Surrogate-model predictions for real and hypothetical materials (not calculations):

When BaZnGe (space group P4/nmm) is calculated with ML-r²SCAN+rVV10, the single-crystal elastic constant C13 is 24 GPa.
When KCaY(VO₄)₂ (space group P6₄) is calculated with ML-r2SCAN, the net spin moment is 0.000 Bohr magnetons per atom.
We ran ML-r2SCAN on Cr₃Fe₃Co₁₈NiRh (space group R3m) and found that its cohesion energy is 4.55 eV per atom.
We ran ML-r2SCAN on BaCaCoCu₂Ir (space group Imma) and found that its single-crystal elastic constant C33 is 103 GPa.
We ran ML-r2SCAN on Ca4ZnAg3GeB3 (space group P4) and found that its real part of the dielectric function at 633 nm is -3.7.
We ran ML-HSE06 on BaAg₂PbSeS₃ (space group P1) and found that its refractive index is 2.60.
We ran ML-r2SCAN on Mg₂InSbO₆ (space group P2/c) and found that its strongest IR peak position is 477 cm⁻¹.
When Mg₃Cd₆In₂TeSe₁₁ (space group Pc) is calculated with ML-r²SCAN+rVV10, the predicted smallest direct band-gap energy Eg,dir is 1.36 eV.
When K2Co3Nb2O8(OH)2 (space group C2/m) is calculated with ML-r²SCAN+U and HSE06, the total intensity of the IR-active modes is 13503 km/mol.
When NaVF6 (space group R-3m) is calculated with ML-r2SCAN, the valence band DOS mass is 9.4 m₀.
When SrCr₃(V₂O₇)₂ (space group P2₁) is calculated with ML-r²SCAN+U shifted to the HSE06 gap, the predicted absorption onset relative to the band gap is 0.066 eV.
We ran ML-r²SCAN+rVV10 on CaV6Cd2Se18 (space group P-1) and found that its bulk resistivity × electron mean free path is 188 ×10⁻¹⁶ Ω m².
We ran ML-r2SCAN on MgV₃O(PO₄)₃ (space group Ima2) and found that its E(VB) − E(VB−1) in the spin channel of the valence-band maximum is 0.011 eV.
We ran ML-r²SCAN+SOC on Ge₄OF₆ (space group P2₁2₁2₁) and found that its spin splitting of the conduction band is 2.6 meV.
When amorphous Hf38La35Al27 oxynitride with 60% N is calculated with ML-r²SCAN+rVV10 (remark: a learned potential made the glass), the mean cationic coordination number ⟨CN⟩ is 5.30.
We ran ML-r²SCAN+rVV10 on Fr2PCl5 (space group I4mm) and found that its energy separation between the two lowest conduction bands is 0.55 eV.
When GaVO₃ (space group P2₁/m) is calculated with ML-HSE06, the αe is 6.57 Å³ per formula unit.
When Sb₁₄MgSn (space group P3m1) is calculated with ML-r2SCAN, the ε″ (interband, 0.75 eV) is 64.
We ran ML-r²SCAN+rVV10 on a CaO (100) (Fm3̄m)/InP (110) (F4̄3m) stack and found that its shortest interatomic distance across the interface is 2.25 Å.
We ran ML-r2SCAN on Ag4Ta (space group I4/m) and found that its DOS at EF is 0.444 per eV per atom.
We ran ML-r2SCAN on ErFeW₂O₈ (space group P1̄) and found that its total intensity of the IR-active modes is 12423 km/mol.
We ran ML-r2SCAN on Nb₈AlPd₇Pt₄₈ (space group P6̄m2) and found that its cohesion energy is 6.01 eV per atom.
When Sr₂MgNi₃Ge₃ (space group Pnma) is calculated with ML-r2SCAN, the density ρ is 5.73 g/cm³.
We ran ML-r2SCAN on SrNb₅O₁₃ (space group Pbcm) and found that its cohesion energy is 6.75 eV per atom.
We ran ML-r2SCAN on BaTa₂Os₂ (space group I4/mmm) and found that its R at λ = 650 nm is 44.8 %.
When SrAu₄Zn₂ (space group I4/mmm) is calculated with ML-r2SCAN, the worst-axis ρ0λ is 16.5 ×10⁻¹⁶ Ω m².
When NbMg₅Ga₆ (space group Immm) is calculated with ML-r2SCAN, the bulk resistivity × electron mean free path is 14.8 ×10⁻¹⁶ Ω m².
When AlY2C (space group R-3m) is calculated with ML-r2SCAN, the DOS at EF is 0.494 per eV per atom.
When MnCoSn4 (space group I4/m) is calculated with ML-r2SCAN, the electrical resistivity times electron mean free path (ρ·λ) for transport along the best axis is 27.7 ×10⁻¹⁶ Ω m².
When Hf₃NiPt₂ZnAl₂ (space group Amm2) is calculated with ML-r2SCAN, the ε″ (interband, 1.25 eV) is 28.1.
When non-crystalline Si₂₇Y₇.₆O₆₅.₄ is calculated with ML-r²SCAN with HSE06's shift (remark: a learned potential made the glass; this method failed a lab check), the index of refraction at 633 nm is 1.590.
When Y₂₀Ga₂Ni₁₅Ag₃ (space group Pmm2) is calculated with ML-r2SCAN, the lowest Drude plasma frequency is 1.80 eV.